Properties predicted by machine learning for possibly hypothetical materials (not calculations).

amorphous In₁₅Sb₂₂Te₆₃ (at.%) | ML-r2SCAN with HSE06's shift (remark: a learned potential made the glass; this method failed a lab check) | predicted Tauc bandgap E_g 0.76 eV
amorphous Co61Ba39 oxide | ML-r2SCAN with HSE06's shift (remark: a learned potential made the glass; this method failed a lab check) | predicted Tauc bandgap E_g 3.77 eV
amorphous 90.3HfO₂-2.6Ta₂O₅-4.1GeO₂-3.1SiO₂ (mol%) | ML-r2SCAN with HSE06's shift (remark: a learned potential made the glass; this method failed a lab check) | predicted Tauc bandgap E_g 5.27 eV
amorphous (Nb₂O₅)₀.₆₆₄(Ga₂O₃)₀.₁₅₅(ZrO₂)₀.₁₈₂ | ML-r2SCAN with HSE06's shift (remark: a learned potential made the glass; this method failed a lab check) | predicted Tauc bandgap E_g 4.25 eV
amorphous In₈Ge₁₀Te₉Se₇₃ (at.%) | ML-r2SCAN with HSE06's shift (remark: a learned potential made the glass; this method failed a lab check) | predicted Tauc bandgap E_g 1.28 eV
amorphous (HfO₂)₀.₅₄₁(Al₂O₃)₀.₁₇₆(ZrO₂)₀.₂₈₂ | ML-r2SCAN with HSE06's shift (remark: a learned potential made the glass; this method failed a lab check) | predicted Tauc bandgap E_g 5.41 eV
amorphous Sn82Hf18 oxide | ML-r2SCAN with HSE06's shift (remark: a learned potential made the glass; this method failed a lab check) | predicted Tauc bandgap E_g 2.69 eV
amorphous (SnO₂)₀.₆₄₉(HfO₂)₀.₂₅₁(Al₂O₃)₀.₀₄₇(ZrO₂)₀.₀₅₂ | ML-r2SCAN with HSE06's shift (remark: a learned potential made the glass; this method failed a lab check) | predicted Tauc bandgap E_g 3.22 eV
amorphous Y₆₁Ge₃₀Se₉ (at.%) | ML-r2SCAN with HSE06's shift (remark: a learned potential made the glass; this method failed a lab check) | predicted Tauc bandgap E_g 2.30 eV
amorphous (SiO₂)₀.₅₈(ZrO₂)₀.₃₃(SrO)₀.₀₉ | ML-r2SCAN with HSE06's shift (remark: a learned potential made the glass; this method failed a lab check) | predicted Tauc bandgap E_g 5.80 eV
amorphous Hf71Pd29 oxynitride with 22% N | ML-r2SCAN with HSE06's shift (remark: a learned potential made the glass; this method failed a lab check) | predicted Tauc bandgap E_g 3.21 eV
amorphous (SiO₂)₀.₅₄(SrO)₀.₂₆(BaO)₀.₁₃(PbO)₀.₀₇ | ML-r2SCAN with HSE06's shift (remark: a learned potential made the glass; this method failed a lab check) | predicted Tauc bandgap E_g 4.98 eV
amorphous Zr49Ge28Fe12Hf11 oxide | ML-r2SCAN with HSE06's shift (remark: a learned potential made the glass; this method failed a lab check) | predicted Tauc bandgap E_g 4.80 eV
amorphous (SnO₂)₀.₇₅(In₂O₃)₀.₁₅₆(Ta₂O₅)₀.₀₉₄ | ML-r2SCAN with HSE06's shift (remark: a learned potential made the glass; this method failed a lab check) | predicted Tauc bandgap E_g 2.86 eV
amorphous Hf₀.₈₆Sc₀.₁₄O₀.₈₉N₀.₇ | ML-r2SCAN with HSE06's shift (remark: a learned potential made the glass; this method failed a lab check) | predicted Tauc bandgap E_g 3.32 eV
amorphous Ta41Mo25C20Hf14 oxide | ML-r2SCAN with HSE06's shift (remark: a learned potential made the glass; this method failed a lab check) | predicted Tauc bandgap E_g 4.22 eV
amorphous Ta₀.₇₂Al₀.₂₈O₁.₁₁N₀.₇₄ | ML-r2SCAN with HSE06's shift (remark: a learned potential made the glass; this method failed a lab check) | predicted Tauc bandgap E_g 3.43 eV
amorphous Ni86P14 oxide | ML-r2SCAN with HSE06's shift (remark: a learned potential made the glass; this method failed a lab check) | predicted Tauc bandgap E_g 4.34 eV
amorphous Si₀.₃₅Hf₀.₃₆Al₀.₂₉O₁.₅₆N₀.₁₉ | ML-r2SCAN with HSE06's shift (remark: a learned potential made the glass; this method failed a lab check) | predicted Tauc bandgap E_g 5.02 eV
amorphous Ge₂₁Sb₁₉Te₇Se₅₃ (at.%) | ML-r2SCAN with HSE06's shift (remark: a learned potential made the glass; this method failed a lab check) | predicted Tauc bandgap E_g 1.29 eV
amorphous (Na₂O)₀.₅₆(B₂O₃)₀.₄₄ | ML-r2SCAN with HSE06's shift (remark: a learned potential made the glass; this method failed a lab check) | predicted Tauc bandgap E_g 5.43 eV
amorphous (Nb₂O₅)₀.₂₄₂(PbO)₀.₄₂₂(TiO₂)₀.₃₃₅ | ML-r2SCAN with HSE06's shift (remark: a learned potential made the glass; this method failed a lab check) | predicted Tauc bandgap E_g 3.80 eV
amorphous (La₂O₃)₀.₅₇₆(TiO₂)₀.₃₀₅(Y₂O₃)₀.₁₁₉ | ML-r2SCAN with HSE06's shift (remark: a learned potential made the glass; this method failed a lab check) | predicted Tauc bandgap E_g 4.69 eV
amorphous Si₀.₆₄Ta₀.₂₇Al₀.₀₉O₁.₆₃N₀.₃₁ | ML-r2SCAN with HSE06's shift (remark: a learned potential made the glass; this method failed a lab check) | predicted Tauc bandgap E_g 4.28 eV